InxGa1−xAs (x = 0.375)/In0.0625Al0.375Ga0.5625P heterojunction (substrate: GaAs(001)) by ML-HSE06 + SOC (remark: this method failed a lab check) → VBM of the first layer relative to the second layer 0.68 eV
In0.0625Al0.5Ga0.4375As/AlxGa1−xAs (x = 0.375) heterojunction (substrate: InP(001)) by ML-HSE06 + SOC (remark: this method failed a lab check) → VBM of the first layer relative to the second layer -0.09 eV
In0.1875Ga0.8125As/AlAs on Ge(110) by ML-HSE06 + SOC (remark: this method failed a lab check) → VBM of the first layer relative to the second layer 0.69 eV
GaAs/In0.25Al0.25Ga0.5As0.0625P0.9375 heterojunction (substrate: InP(110)) by ML-HSE06 + SOC (remark: this method failed a lab check) → VBM of the first layer relative to the second layer 0.42 eV
AlAs1−xPx (x = 0.1875)/AlAs1−xPx (x = 0.625) heterojunction (substrate: Si0.5Ge0.5(110)) by ML-HSE06 + SOC (remark: this method failed a lab check) → VBM of the first layer relative to the second layer 0.26 eV
InxGa1−xSb (x = 0.25)/InxGa1−xSb (x = 0.4375) heterojunction (substrate: AlAs(001)) by ML-HSE06 + SOC (remark: this method failed a lab check) → VBM of the first layer relative to the second layer -0.04 eV
In0.8125Ga0.1875As0.375P0.625/MgSe heterojunction (substrate: InP(001)) by ML-HSE06 + SOC (remark: this method failed a lab check) → VBM of the first layer relative to the second layer 1.57 eV
Al0.3125Ga0.6875As0.9375P0.0625/Al0.625Ga0.375As0.375P0.625 heterojunction (substrate: GaAs(110)) by ML-HSE06 + SOC (remark: this method failed a lab check) → VBM of the first layer relative to the second layer 0.36 eV
Si1−xGex (x = 0.90625)/Si1−xGex (x = 0.3125) heterojunction (substrate: Ge(110)) by ML-HSE06 + SOC (remark: this method failed a lab check) → VBM of the first layer relative to the second layer 0.34 eV
GaP/InxAl1−xP (x = 0.25) heterojunction (substrate: AlAs0.3125P0.6875(001)) by ML-HSE06 + SOC (remark: this method failed a lab check) → VBM of the first layer relative to the second layer 0.47 eV
Si1−xGex (x = 0.25)/Si1−xSnx (x = 0.125) heterojunction (substrate: Si0.25Ge0.75(001)) by ML-HSE06 + SOC (remark: this method failed a lab check) → VBM of the first layer relative to the second layer -0.02 eV
In0.375Ga0.625As0.875Sb0.125/AlxGa1−xAs (x = 0.5) heterojunction (substrate: InP(001)) by ML-HSE06 + SOC (remark: this method failed a lab check) → VBM of the first layer relative to the second layer 0.27 eV